Machine-learning estimates, not calculations

1. SiC2N4(100)/strontium hydride bromide (001): estimated r2SCAN+rVV10 ideal work of separation 0.5 J/m^2
2. Y2BiO2(101)/YMg(110): estimated r2SCAN+rVV10 ideal work of separation 1.63 J/m^2